# Estimates from a network trained on simulations for possibly hypothetical materials

tetragonal PbTl$_{4}$Te$_{3}$ (I4/mcm)
functional: ML-r²SCAN+rVV10
bulk modulus: 32.8 GPa